Machine-learning estimates, not calculations

Si on O's site next to interstitial vanadium (V, which isn't a vacancy) in alpha-quartz SiO2 in P3221 was studied in estimated HSE06 hybrid DFT, where its binding energy of the complex ((Si_O-vanadium_i)^{•••} from Si_O^{•} + vanadium_i^{••}, energy released on pairing) equals 0.85 eV.
Within ML-estimated HSE06, Fe migration by the interstitial mechanism in SiC in P63mc (4H, charge +3) is found to have a kinetic barrier to long-range diffusion of 2.85 eV.
As on La's site next to W on La's site in rhombohedral LaAlO3 was studied in ML-HSE06, where its pair binding energy at total charge -2 equals 0.94 eV.
Cu on In's site next to La on In's site in In0.5Ga0.5As, with In and Ga in alternate (001) planes (the real alloy is mostly random) was studied in surrogate HSE06, where its binding energy (positive if they attract) (Cu_In(0) + La_In(0) → Cu_In–La_In(0)) equals 0.18 eV.
Hf on In's site next to a vacancy of In in bixbyite In2O3 was studied in ML-estimated HSE06, where its binding energy for Hf_In(+1) + v_In(+1) → Hf_In–v_In(+2) equals 0.15 eV.
Within surrogate HSE06, a complex of O substituting for Hf and Zr in place of one Hf atom in HfO2 in Pca21 (remark: shallow levels aren't counted) is found to have a 0/-1 thermodynamic level (from VBM) of 3.15 eV.
Within ML-estimated HSE06, a nearest-neighbor pair of a Mg atom occupying a Ge site and As in place of one O atom in quartz-type GeO2 is found to have a binding energy (positive if they attract) (Fermi level at mid-gap) of 4.08 eV.
Within surrogate HSE06, interstitial Cr next to interstitial Si in silicon is found to have a binding energy (attraction positive) for Cr_i(+1) + Si_i(0) → Cr_i–Si_i(+1) of 1.56 eV.
O on interstitial sites in charge state 0 in C (diamond-cubic) was studied in ML-estimated r2SCAN, where its hopping barrier for long-range diffusion equals 3.35 eV.
Cu at an interstitial site in the first coordination shell of the Ga_Ti substitutional defect in anatase (TiO2) was studied in surrogate HSE06, where its charge-neutral pair binding energy equals 3.25 eV.
Within ML-predicted HSE06, the Ti_Cu-K_i complex in Cu2O in Pn-3m is found to have a pair binding energy (Ti_Cu(0) + K_i(+1) → Ti_Cu–K_i(+1)) of 0.22 eV.
The Sn_Zr-W_Zr pair in zircon, ZrSiO4 was studied in ML-estimated HSE06, where its neutral-state association energy equals 0.02 eV.
Br on O's site next to interstitial N in θ-Al2O3 was studied in estimated HSE06, where its binding energy associated with Br_O(+1) + N_i(+2) → Br_O–N_i(+3) equals -1.2 eV.
Within ML-predicted HSE06, P on Sc's site next to interstitial Ni in cubic Sc2O3 in Ia-3 is found to have a defect-pair binding energy for P_Sc(-4) + Ni_i(0) → P_Sc–Ni_i(-4) of 2.15 eV.
Within ML-estimated HSE06, a single W atom replacing Zr immediately neighbouring the Cl-on-O substitution in monoclinic ZrO2 in P21/c (remark: shallow levels aren't counted) is found to have a location of ε(+2/+1) above the valence band edge of 3.18 eV.
One Ni atom in an interstitial position immediately neighbouring Ge substituting for B in cubic BAs in F-43m was studied in ML-estimated HSE06, where its energy lowering upon pairing, Ge_B(+1) + Ni_i(0) → Ge_B–Ni_i(+1) equals -0.05 eV.